Estimates for ideal, clean interfaces

- CuAl2(211) (I4/mcm)/CoPt(101) (P4/mmm) interface: ML-predicted r²SCAN+rVV10 work of interfacial separation 3.7 J/m^2
- PdCoO2(01-12) (R-3m)/TiSb2(112) (I4/mcm) interface: ML-predicted r²SCAN+rVV10 work of interfacial separation 1.9 J/m^2
- LaOF(101) (P4/nmm)/MgI2(0001) (P-3m1) interface: ML-predicted r²SCAN+rVV10 work of interfacial separation 0.3 J/m^2
- Ag2SiS3(10-1) (P21/c)/ThO2(111) (Fm-3m) interface: ML-predicted r²SCAN+rVV10 work of interfacial separation 0.5 J/m^2
- NbRh3(100) (Pm-3m)/GaAs(110) (F-43m) interface: ML-predicted r²SCAN+rVV10 (remark: this method failed a lab check: work of separation) work of interfacial separation 3 J/m^2
- Nb4AlC3(0001) (P63/mmc)/NaScO2(0001) (R-3m) interface: ML-predicted r²SCAN+rVV10 (remark: this method failed a lab check: work of separation) work of interfacial separation 0.6 J/m^2
- Sb2Te3(0001) (R-3m)/RbLaO2(0001) (R-3m) interface: ML-predicted r²SCAN+rVV10 work of interfacial separation 0.3 J/m^2
- LaH2(110) (Fm-3m)/CaO(100) (Fm-3m) interface: ML-predicted r²SCAN+rVV10 (remark: this method failed a lab check: work of separation) work of interfacial separation 0.7 J/m^2